Neural-network predictions for possibly hypothetical materials.

C8H7F3O6PbS(001) slab (P-1) by ML-r2SCAN → tensile surface stress τ averaged over in-plane directions 0.10 N/m